Estimates, from a fitted model

For each compound: ML-estimated band-gap energy [electron volts]; ML-estimated volume per atom [Å³]; ML-estimated Debye temperature [K]; ML-estimated formation enthalpy [eV/at.]; ML-estimated bulk modulus K [gigapascals]
Rb2CdSi3O8 | 5.7 15.40 386 -2.74 55
ScTa6Ru2BrO20 | 1.7 12.57 418 -2.71 171
CdSc8Si3Tl6S16 | 1.6 22.0 252 -1.42 54
EuP2I5 | 2.0 37.4 117 -0.78 14.6
Li2.8Ag0.2AlSe3 (P21/c, #14) | 3.4 21.3 270 -1.29 34.6
N0.8NbO0.89S0.2 | 1.8 11.46 525 -1.89 248
BeAs2 | 1.2 19.03 417 -0.25 71
Te6IrCl3 | 1.1 29.0 164 -0.38 28.8
Li4Ca1.7Ba0.3MgSi2N6 | 4.0 11.19 657 -1.13 103
HBi(TeO3)2 | 3.3 14.43 239 -1.15 46.1
Ca2ScWO6 | 1.3 12.07 527 -3.14 158
MnSiC2 | 1.3 10.45 686 0.01 175
NaGaH9Hf2N | 3.1 9.87 347 -0.38 44.8
Cs2FeAgCl6 | 1.9 27.4 176 -1.56 27.0
NbCu2BiO6 | 2.0 12.55 345 -1.66 80
Sr0.06SePb0.94 | 0.31 28.9 171 -0.58 51
CsYbHgS3 | 2.5 27.6 166 -1.44 32.0
Rb0.08K1.92Cd3O4 | 2.5 17.10 276 -1.38 66
GaAs0.57Sb0.43 | 0.78 25.0 303 -0.31 67
MgPr2Se4 | 2.1 26.5 227 -1.95 59
Al0.95B0.05N | 6.0 10.24 954 -1.60 217
MnSn3Ge3Ag8S17 | 1.8 22.7 207 -0.42 44.4
Ag3As0.85Sb0.15S3 | 2.0 21.3 136 -0.17 28.5
K6Ca3Ga4P8 | 1.6 26.3 277 -0.75 33.6
Cs0.8Na0.2Si2GdO6 | 6.3 15.38 379 -3.25 69
GdOSe | 1.7 19.12 272 -2.74 86
OsC5BrO5 | 3.4 18.36 201 -0.64 12.9
La6V4O19 | 3.3 14.11 379 -3.30 99
Cs2SnAu2O4 | 2.8 22.9 147 -1.22 26.7
CaNb2P2O11 (R-3m, #166) | 3.5 13.14 501 -2.85 80
K6CdO3.4I0.6 | 2.5 24.3 247 -1.42 29.4
Ba3Co2O6 | 1.0 15.59 303 -2.26 104